These calculated values have been blurred a little, so none is exact

At the approximate HSE06 level, Ti at a site normally held by Mg with Na substituting for Mg as its nearest neighbour in rock-salt MgO shows a neutral-state association energy of 4.81 eV.

According to approximate HSE06, magnesium at a zirconium site beside aluminum substituting for zirconium in monoclinic ZrO2 (remark: the host may rearrange around Al_Zr–Mg_Zr(+2); the host may rearrange around Al_Zr(+1); the host may rearrange around Mg_Zr(+1)) has a charge-conserving binding energy for Al_Zr(+1) + Mg_Zr(+1) → Al_Zr–Mg_Zr(+2) of 1 eV.

According to approximate HSE06, a C atom occupying an O site paired with N in place of one O atom in bixbyite In2O3 [Ia-3] has a binding energy of the neutral pair of 3.63 eV.

At the approximate HSE06 level, a nearest-neighbor pair of an O_C substitution and Be at a C site in diamond shows a binding energy (Fermi level at the valence band's top) of 4.06 eV.

According to approximate HSE06, the Si_Ga-Zn_Ga complex in monoclinic Ga2O3 has a binding energy at E_F = mid-gap of 0.45 eV.

At the approximate HSE06 level, yttrium replacing an aluminum atom beside substitutional nitrogen on the oxygen sublattice in alpha-Al2O3 [R-3c] (remark: N_O–Y_Al(+4) may not be converged; the host may rearrange around N_O–Y_Al(+4)) shows a stabilization energy of the pair in N_O(+3) + Y_Al(+1) → N_O–Y_Al(+4) of 0.89 eV.

According to approximate HSE06, substitutional Si on the Al site as a nearest neighbour of one O atom in place of a host As atom in zinc-blende AlAs [F-43m] has an energy gain upon O_As(+1) + Si_Al(+1) → O_As–Si_Al(+2) of -1.02 eV.

According to approximate HSE06, interstitial Li as a nearest neighbour of the C_N substitutional defect in α-GaN has a complex binding energy, C_N(-1) + Li_i(+1) → C_N–Li_i(0) of 1.04 eV.

According to approximate HSE06, the Ga_Al-V_N pair in wurtzite AlN has an association energy for Ga_Al(0) + v_N(0) → Ga_Al–v_N(0) of 0.59 eV.

At the approximate HSE06 level, a single Hf atom replacing Si with Sn occupying one Si site as its nearest neighbour in alpha-quartz SiO2 shows a binding energy (positive if they attract) (Hf_Si(0) + Sn_Si(0) → Hf_Si–Sn_Si(0)) of -0.21 eV.

At the approximate HSE06 level, N on O's site next to N on O's site in polar orthorhombic HfO2 shows a binding energy associated with N_O(0) + N_O(+1) → N_O–N_O(+1) of 2.64 eV.

At the approximate HSE06 level, a nearest-neighbor pair of an O atom at an interstitial site and Y on the La site in hexagonal La2O3 shows a binding energy (positive if they attract) (Y_La(0) + O_i(-2) → Y_La–O_i(-2)) of 0.3 eV.

At the approximate HSE06 level, S on the P sublattice in the first coordination shell of one Zn atom in place of a host In atom in zinc-blende InP shows a binding energy (positive if they attract) (between neutral defects) of 1.99 eV.

According to approximate HSE06, a complex of one C atom in place of a host Si atom and an extra N atom between lattice sites at nearest-neighbour separation in 4H-SiC [P63mc] (remark: C_Si–N_i(+2) can rearrange into a lower defect; the host may rearrange around C_Si–N_i(+2); C_Si–N_i can rearrange into a lower defect; N_i can rearrange into a lower defect) has an energy lowering upon pairing, C_Si(0) + N_i(+2) → C_Si–N_i(+2) of 3.17 eV.

According to approximate HSE06, substitutional Mg on the Al sublattice beside F substituting for O in rhombohedral perovskite LaAlO3 has a charge-conserving binding energy for F_O(+1) + Mg_Al(-1) → F_O–Mg_Al(0) of 0.04 eV.

At the approximate HSE06 level, the Ga_Zn-V_In complex in InGaZnO4 [P2/m] (an ordered alloy) (remark: Ga_Zn–v_In(+2) can rearrange into a lower defect; the host may rearrange around Ga_Zn–v_In(+2); a lower state of Ga_Zn–v_In(+2) may be missing; Ga_Zn–v_In can rearrange into a lower defect; the host may rearrange around v_In(0)) shows an energy lowering upon pairing, Ga_Zn(+1) + v_In(0) + h⁺ → Ga_Zn–v_In(+2) of 0.23 eV.